# Machine-learning estimates for known or invented materials (not calculations)

We ran an ML model of the study of a defect (r2SCAN, against HSE06's band edges) on Cl on the O site (ClO) in gallium(III) oxide (Ga2O3) [C2/m, monoclinic] (remark: further charges may be stable) and found that its defect formation energy at mid-gap under the most favorable growth conditions is 0.4 eV. We ran ML-r2SCAN+rVV10 with HSE06 band edges on the Bi vacancy (VBi) in BiP3S6 [Cm, monoclinic] (in the growth that favours it most) (remark: further charges may be stable) and found that its ΔHf (EF = E_VBM + Eg/2) is 0.7 eV. We ran an ML model of the study of a defect (r2SCAN, against HSE06's band edges) on F on the O site (FO) in lanthanum disilicate (La2Si2O7) [C2/m, monoclinic] (remark: further charges may be stable) and found that its defect formation energy at mid-gap under the most favorable growth conditions is 0.0 eV. We ran ML-r2SCAN+rVV10 with HSE06 band edges on La on the Ba site (LaBa) in Ag2BaS3SeSn [P1, triclinic] (in the growth that favours it most) (remark: further charges may be stable) and found that its ΔHf (EF = E_VBM + Eg/2) is 1.2 eV. We ran ML-r2SCAN with HSE06 band edges on Al on the vanadium site (Al_V) in scandium vanadate (ScVO4) [I41/amd, tetragonal] (in the growth that favours it most) (remark: further charges may be stable) and found that its ΔHf (EF = E_VBM + Eg/2) is 2.3 eV. When the Ta vacancy (VTa) in strontium pyrotantalate (Sr2Ta2O7) [Cmcm, orthorhombic] (in the growth that favours it most) is calculated with ML-r2SCAN with HSE06 band edges (remark: further charges may be stable), the ΔHf (EF = E_VBM + Eg/2) is 5.0 eV. When a Se interstitial (Se_i) in Na2PdRh2Se6 [C2/m, monoclinic] (in the growth that favours it most) is calculated with ML-r2SCAN with HSE06 band edges (remark: further charges may be stable), the ΔHf (EF = E_VBM + Eg/2) is 1.6 eV. When an Ag interstitial (Ag_i) in AgLi3O2 [Ibam, orthorhombic] (in the growth that favours it most) is calculated with ML-r2SCAN with HSE06 band edges (remark: further charges may be stable), the ΔHf (EF = E_VBM + Eg/2) is 3.7 eV. When C on the P site (CP) in HgP2 [P43212, tetragonal] (in the growth that favours it most) is calculated with ML-r2SCAN with HSE06 band edges (remark: further charges may be stable), the ΔHf (EF = E_VBM + Eg/2) is 2.2 eV. When C on the S site (CS) in AlBCu2S4 [I-4, tetragonal] (in the growth that favours it most) is calculated with ML-r2SCAN with HSE06 band edges (remark: further charges may be stable), the ΔHf (EF = E_VBM + Eg/2) is 3.2 eV. We ran ML-r2SCAN with HSE06 band edges on interstitial Cs (Cs_i) in BaP10Si7 [P1, triclinic] (in the growth that favours it most) (remark: further charges may be stable) and found that its ΔHf (EF = E_VBM + Eg/2) is 3.5 eV. We ran ML-r2SCAN with HSE06 band edges on F on Se's site in Ag2Al2Se3S [C2] (in the growth that favours it most) (remark: further charges may be stable) and found that its ΔHf (EF = E_VBM + Eg/2) is 1.7 eV. We ran ML-r2SCAN with HSE06 band edges on Ni on the Sn site (NiSn) in zinc metastannate (ZnSnO3) [R3c, rhombohedral] (in the growth that favours it most) (remark: further charges may be stable) and found that its ΔHf (EF = E_VBM + Eg/2) is 1.7 eV. We ran ML-r2SCAN with HSE06 band edges on As on the P site (AsP) in FeNa3P2 [P21/c, monoclinic] (in the growth that favours it most) (remark: further charges may be stable) and found that its ΔHf (EF = E_VBM + Eg/2) is 0.1 eV. We ran ML-r2SCAN with HSE06 band edges on C on the Si site (CSi) in magnesium metasilicate orthopyroxene (in the growth that favours it most) (remark: further charges may be stable) and found that its ΔHf (EF = E_VBM + Eg/2) is 2.5 eV. We ran ML-r2SCAN with HSE06 band edges on interstitial H (H_i) in GeO6Se2 [Pa-3, cubic] (in the growth that favours it most) (remark: further charges may be stable) and found that its ΔHf (EF = E_VBM + Eg/2) is 0.8 eV. When P vacancy in In3AlP4 [P-43m] (in the growth that favours it most) is calculated with ML-r2SCAN with HSE06 band edges (remark: further charges may be stable), the ΔHf (EF = E_VBM + Eg/2) is 2.3 eV. We ran ML-r2SCAN with HSE06 band edges on Co on the Li site (CoLi) in CaF8Li2Sn [R-3m, rhombohedral] (in the growth that favours it most) (remark: further charges may be stable) and found that its ΔHf (EF = E_VBM + Eg/2) is 0.0 eV. We ran an ML model of the study of a defect (r2SCAN, against HSE06's band edges) on interstitial H (H_i) in Ga4O8Ti [C2/m, monoclinic] (remark: further charges may be stable) and found that its defect formation energy at mid-gap under the most favorable growth conditions is -0.5 eV. When Ca on Al's site in AlN [Fm-3m] is calculated with an ML model of the study of a defect (r2SCAN, against HSE06's band edges) (remark: further charges may be stable), the defect formation energy at mid-gap under the most favorable growth conditions is 1.9 eV. When C on the As site (CAs) in As4Be2SiSn [I-4, tetragonal] (in the growth that favours it most) is calculated with ML-r2SCAN with HSE06 band edges (remark: further charges may be stable), the ΔHf (EF = E_VBM + Eg/2) is 2.0 eV. When La on the Ca site (LaCa) in Ca2O6SbSc [P21/c, monoclinic] (in the growth that favours it most) is calculated with ML-r2SCAN with HSE06 band edges (remark: further charges may be stable), the ΔHf (EF = E_VBM + Eg/2) is -0.4 eV. We ran ML-r2SCAN+rVV10 with HSE06 band edges on a Cl interstitial (Cl_i) in lanthanum(III) chloride (LaCl3) [P63/m, hexagonal] (in the growth that favours it most) (remark: further charges may be stable) and found that its ΔHf (EF = E_VBM + Eg/2) is 2.2 eV. When interstitial F (F_i) in Ac3GaO6 [Ia-3, cubic] is calculated with an ML model of the study of a defect (r2SCAN, against HSE06's band edges) (remark: further charges may be stable), the defect formation energy at mid-gap under the most favorable growth conditions is 0.1 eV.